TiN(001) on BaO(001) (rock salt structure) was studied in ML-r²SCAN+rVV10 with HSE06 band edges, where its electron barrier height equals 0.3 eV.
Au(001) on Y2SiO5(−111) (X2 oxyorthosilicate structure) was studied in ML-r²SCAN+rVV10 with HSE06 band edges, where its electron barrier height equals 3.7 eV.
Within ML-r²SCAN+rVV10 with HSE06 band edges, K(110) on CaTiO3(001) (orthorhombic perovskite structure) is found to have an electron barrier height of -0.1 eV.
Within ML-r²SCAN+rVV10 with HSE06 band edges, the CuPd(110)/AlN(10−10) interface is found to have an electron barrier height of 3.4 eV.